Estimated by a model fitted to DFT

CoAl(110)/Cu2CdSiTe4(110) interface by ML-predicted r²SCAN+rVV10 (remark: this method failed a lab check: work of separation) => W_sep 1.4 J m-2
LiZn(100)/ZrSi2(010) interface by ML-predicted r²SCAN+rVV10 => W_sep 2.3 J m-2
FeNi(100)/Mo5Si3(100) interface by ML-predicted r²SCAN+rVV10 => W_sep 4.8 J m-2
Sr3As4(110)/SiSe2(010) interface by ML-predicted r²SCAN+rVV10 => W_sep 0.4 J m-2
Pm-3m HoRh(100) on Cmcm Pd3S(111) by ML-predicted r²SCAN+rVV10 => W_sep 3.5 J m-2
Dy(10-11)/cubic GaN(110) interface by ML-predicted r²SCAN+rVV10 (remark: this method failed a lab check: work of separation) => W_sep 3 J m-2
cubic La(111)/CaIn2P2(0001) interface by ML-predicted r²SCAN+rVV10 (remark: this method failed a lab check: work of separation) => W_sep 2.4 J m-2
Fm-3m LaSb(100) on P42/mnm RuO2(110) by ML-predicted r²SCAN+rVV10 => W_sep 2.4 J m-2
Ta2C(10-10)/Ti3O(0001) interface by ML-predicted r²SCAN+rVV10 => W_sep 7.5 J m-2
Mg(0001) coating on InTaO4(010) by ML-predicted r²SCAN+rVV10 (remark: this method failed a lab check: a work of adhesion's change between two substrates) => W_sep 1.8 J m-2
Sr(111) on GeO2(110) (rutile structure) by ML-predicted r²SCAN+rVV10 (remark: this method failed a lab check: a work of adhesion's change between two substrates) => W_sep 2.4 J m-2
Ca3SnO(110)/BaPbO3(121) interface by ML-predicted r²SCAN+rVV10 => W_sep 2.5 J m-2